Formula, Space group, Method, Unscreened plasma frequency [eV]
Mg₂AlNi₅Ir₁₆ intermetallic, "P3̄m1, no. 164", ML-r2SCAN, 3.62